# ML estimates for possibly hypothetical materials (not simulated directly)

ML-r2SCAN+rVV10 run on R-3m NaYS2(10-14) on F-43m InP(100) (remark: this method failed a lab check) finished: separation work = 0.84 J m-2